Approximate values from a learned model for possibly hypothetical materials (not simulated directly).

compound & space group & theory & predicted band gap [eV] \\
\hline
Ru₉N₈(NH)F & Cm & ML-HSE06+D3 & 0.00 \\
monoclinic AsLa$_{6}$Se$_{5}$ & C2/m & ML-hybrid DFT (HSE06) & 0.00 \\
orthorhombic B$_{3}$EuNiO$_{7}$ & Cmme & ML-hybrid DFT (HSE06) & 2.23 \\
trigonal CF$_{4}$Mn$_{2}$SiTi$_{2}$ & P$\bar{3}$ & ML-hybrid DFT (HSE06) & 0.06 \\
monoclinic AgO$_{8}$PdSn$_{2}$ & P2$_{1}$/m & ML-hybrid DFT (HSE06) & 0.94 \\
monoclinic GaN$_{6}$Nb$_{3}$ & Cm & ML-hybrid DFT (HSE06) & 1.89 \\
tetragonal BiLu$_{2}$Pt$_{2}$Sb & I$\bar{4}$2d & ML-hybrid DFT (HSE06) & 0.15 \\
rhombohedral BaLa$_{2}$O$_{6}$Sn & R$\bar{3}$ & ML-hybrid DFT (HSE06) & 5.33 \\
monoclinic Ba$_{2}$HgO$_{12}$Sr$_{2}$Xe & C2 & ML-hybrid DFT (HSE06) & 2.92 \\
FeZrF7 & P21/c & ML-hybrid DFT (HSE06) & 5.39 \\
monoclinic MgNNa$_{21}$O$_{37}$Zr$_{12}$ & Pm & ML-hybrid DFT (HSE06) & 4.30 \\
YGeS3 & P21/c & ML-hybrid DFT (HSE06) & 2.76 \\
orthorhombic AgNi$_{2}$Se$_{4}$ & Cmmm & ML-hybrid DFT (HSE06) & 0.00 \\
monoclinic NbPSe$_{3}$ & P2$_{1}$/m & ML-hybrid DFT (HSE06) & 0.00 \\
cubic Ba$_{2}$MgWO$_{6}$ (barium magnesium tungstate) & Fm$\bar{3}$m & ML-DD-r2SCANH with spin-orbit coupling & 5.21 \\
monoclinic Bi$_{2}$GeO$_{6}$Sr & C2/c & ML-hybrid DFT (HSE06) & 4.17 \\
trigonal AgBr$_{6}$Mn$_{2}$ & P$\bar{3}$1m & ML-hybrid DFT (HSE06) & 0.00 \\
tetragonal BaGe$_{2}$IrLa & I$\bar{4}$m2 & ML-hybrid DFT (HSE06) & 0.00 \\
ScYO3 & P42/mnm & ML-hybrid DFT (HSE06) & 5.76 \\
cubic FrAuSnTaO$_6$ & F$\bar{4}$3m, #216 & ML-hybrid DFT (HSE06) & 0.04 \\
marcasite chromium diantimonide & - & ML-hybrid DFT (HSE06) & 0.00 \\
tetragonal AgIn$_{2}$PS$_{2}$ & I$\bar{4}$m2 & ML-hybrid DFT (HSE06) & 1.20 \\
Sc2MnNi2Bi2S9 & Fd-3m & ML-hybrid DFT (HSE06) & 1.23 \\
trigonal BiPSi & P3m1 & ML-hybrid DFT (HSE06) & 0.00 \\